A fitted model's guesses for possibly hypothetical materials:

With ML-HSE06 + spin-orbit coupling, we obtain for the GaAs₁₋ₓSbₓ (x = 0.6875)/In₀.₆₈₇₅Ga₀.₃₁₂₅As₀.₆₈₇₅Sb₀.₃₁₂₅ heterojunction, strained to GaSb (110) (remark: this method failed a lab check) a ΔEv (GaAs₀.₃₁₂₅Sb₀.₆₈₇₅ relative to In₀.₆₈₇₅Ga₀.₃₁₂₅As₀.₆₈₇₅Sb₀.₃₁₂₅) of 0.24 eV. With ML-r2SCAN+rVV10 with HSE06 band edges, we obtain for I41/a CaZnF4(001) on P21/c TaON(100) a ΔEv (CaZnF₄ relative to TaON) of -3.29 eV.